Machine-learning estimates, not calculations

the cubic LaPt2(111)/α-Ta(110) interface was studied in estimated r²SCAN+rVV10, where its interfacial work of separation equals 3.43 J/m².
the rhombohedral As(0001)/L10 NbIr(110) interface was studied in estimated r²SCAN+rVV10, where its interfacial work of separation equals 2.74 J/m².